Surrogate-model predictions

compound & symmetry & case & functional & remark & result \\
\hline
zinc-blende GaAs & F-43m & Ga on As's site next to interstitial Co & ML-hybrid DFT (HSE06) & shallow levels aren't counted & acceptor ionization energy (−/0) 0.48 eV \\
beta-Si₃N₄ & - & C–B defect pair (C_N–B_Si) & ML-hybrid DFT (HSE06) & - & binding energy (positive means attraction) for (B_Si-C_N) (q = -1) from B_Si (q = -1) + C_N (q = 0) 0.25 eV \\
monoclinic HfZrO₄ & Pc & Ge–C defect pair (Ge_Zr–C_O), ordered alloy & ML-predicted hybrid DFT (HSE06) & shallow levels aren't counted & ε(2+/4+) − E_v 2.81 eV \\
diamond (C) & - & Cr–Mg defect pair (Crᵢ–Mg_C) & ML-predicted hybrid DFT (HSE06) & - & binding energy (positive means attraction) for (Mg_C-Crᵢ) (q = +2) from Mg_C (q = 0) + Crᵢ (q = +2) 4.1 eV \\
diamond cubic Si & Fd-3m & Ag on Si's site next to interstitial Co & ML-predicted hybrid DFT (HSE06) & shallow levels aren't counted & acceptor ionization energy (−/0) 0.8 eV \\
zinc-blende AlAs & F4̄3m & Sc–Ca defect pair (Sc_Al–Ca_Al) & ML-hybrid DFT (HSE06) & - & binding energy (positive means attraction) for (Ca_Al-Sc_Al) (q = +1) from Ca_Al (q = +1) + Sc_Al (q = 0) 0.03 eV \\
bixbyite In2O3 & Ia-3 & As on O's site next to Hf on In's site & ML-predicted hybrid DFT (HSE06) & - & binding energy (positive means attraction) for (As_O-Hf_In) (q = +2) from As_O (q = +1) + Hf_In (q = +1) -0.22 eV \\
monoclinic HfO₂ & - & Ni–Ca defect pair (Ni_Hf–Ca_Hf) & ML-hybrid DFT (HSE06) & shallow levels aren't counted & acceptor ionization energy (−/0) 1.29 eV \\
3C-SiC & - & vacancy-mediated Ta diffusion on the Si sublattice, 4+ charge state & ML-predicted DFT (r2SCAN) & - & migration barrier 5.11 eV \\
wurtzite BeO & P6₃mc & C–Li defect pair (Cᵢ–Li_Be) & estimated hybrid DFT (HSE06) & - & binding energy (positive means attraction) for Fermi energy at the conduction band edge -0.76 eV \\
wurtzite AlN & P6₃mc & W–As defect pair (W_Al–As_N) & ML-estimated hybrid DFT (HSE06) & shallow levels aren't counted & acceptor ionization energy (−/0) 4.74 eV \\
β-Ga2O3 & C2/m & Sc on Ga's site next to Ta on Ga's site & estimated hybrid DFT (HSE06) & - & binding energy (positive means attraction) for (Sc_Ga-Ta_Ga) (q = +1) from Sc_Ga (q = 0) + Ta_Ga (q = +1) 0.12 eV \\
wurtzite GaN & P63mc & Cd on Ga's site next to Si on N's site & ML-predicted hybrid DFT (HSE06) & - & binding energy (positive means attraction) for neutral pair from neutral constituents 1.59 eV \\
2H-MoS₂ & - & W–W defect pair (W_Mo–W_Mo) & surrogate hybrid DFT (HSE06) & - & binding energy (positive means attraction) for neutral pair from neutral constituents -0.17 eV \\
zinc-blende ZnSe & - & migration of the Mn interstitial, 3+ charge state & ML-estimated DFT (r2SCAN) & - & migration barrier 0.86 eV \\
alpha-quartz SiO2 & P3221 & As on O's site next to Na on Si's site & ML-hybrid DFT (HSE06) & - & binding energy (positive means attraction) for neutral pair from neutral constituents 7.35 eV \\